{"compound": "monoclinic K2Cr2NpS6", "space_group": "C2/m", "method": "ML-r2SCAN", "remark": "without LO-TO splitting", "highest zone-center phonon frequency [cm⁻¹]": 335}
{"compound": "interface of SrZr0.75Ge0.25O3 with LaGa0.75Sc0.25O3 on a (001) SrZr0.75Ge0.25O3 substrate", "method": "an ML model of a dielectric-dependent hybrid with spin–orbit coupling", "remark": "this method failed a lab check", "hole barrier from the first layer into the second [eV]": -0.43}
{"compound": "Lu3ScO6", "space_group": "R-3", "system": "Cr on Sc's site", "method": "ML-HSE06", "remark": "further charges may be stable", "transition level above valence band (0/-1) [eV]": 5.34}
{"compound": "Ba6Nb5Bi6Cl7O24", "space_group": "P1", "method": "ML-r2SCAN+U", "mean electron effective mass [electron masses]": 1.07}